Surrogate-model predictions

| Compound | Space group | System | Functional | Result |
|---|---|---|---|---|
| fluorite CeO2 | - | O vacancy next to interstitial Cr | estimated HSE06 | energy lowering upon pairing, v_O(0) + Cr_i(+1) → v_O–Cr_i(+1) 1.19 eV |
| sphalerite ZnSe | - | beryllium atom at an interstitial site beside zirconium in place of one zinc atom | ML-HSE06 | binding energy of the +2 complex 0.52 eV |
| zinc-blende InP | - | nitrogen on the phosphorus site paired with a Li_i interstitial | surrogate HSE06 | binding energy (positive if they attract) (N_P(0) + Li_i(+1) → N_P–Li_i(+1)) 0 eV |
| 2H-WSe2 | - | Mg substituting for W next to Re on the W sublattice | ML-predicted HSE06 | binding energy (positive if they attract) (Mg_W(0) + Re_W(+1) → Mg_W–Re_W(+1)) 0.31 eV |
| 4H-SiC | - | Be on the C sublattice in the first coordination shell of a single Se atom replacing Si | ML-HSE06 | fixed-charge binding energy for Be_C(-2) + Se_Si(+2) → Be_C–Se_Si(0) 3.57 eV |
| wurtzite BeO | - | C_Be-Fe_Be complex | estimated HSE06 | energy lowering upon pairing, C_Be(0) + Fe_Be(0) → C_Be–Fe_Be(0) 1.07 eV |
| rhombohedral LaAlO3 | R-3c | complex of the Na_Al substitutional defect and substitutional N on the O site at nearest-neighbour separation | ML-HSE06 | stabilization energy of the pair in N_O(+3) + Na_Al(-1) → N_O–Na_Al(+2) 2.19 eV |
| zinc-blende AlAs | F-43m | substitutional La on the Al sublattice next to Li replacing an Al atom | surrogate HSE06 | complex binding energy for total charge -1 0.23 eV |